| crystal | symmetry | case | method | defect formation enthalpy ΔHf [eV] |
|---|---|---|---|---|
| NiSi₂ | P4/mmm, no. 123 | neutral missing Ni atom, nickel-rich environment | ML-r2SCAN | 1.95 |
| YIn₇N₈ | Cm, no. 8 | neutral missing N atom, nitrogen-rich environment | ML-r2SCAN | 0.57 |
| BaAc2HfO6 | P6222 | neutral O vacancy, O-rich | ML-r2SCAN | 6.61 |
| PbTiGeO₆ | P2₁/c, no. 14 | neutral missing O atom, oxygen-rich environment | ML-r²SCAN+rVV10 | 1.67 |
| La4Ga3O10 | I4/mmm | neutral O vacancy, O-rich | ML-r2SCAN | 4.49 |
| LiIr₂O₆ | Cmc2₁, no. 36 | neutral missing O atom, oxygen-rich environment | ML-r2SCAN | 1.48 |
| Ba7InGaS6F8 | P222 | neutral In vacancy, In-rich | ML-r2SCAN | 3.94 |
| Y₃GaSi₃ | Amm2, no. 38 | neutral missing Ga atom, gallium-rich environment | ML-r2SCAN | 1.53 |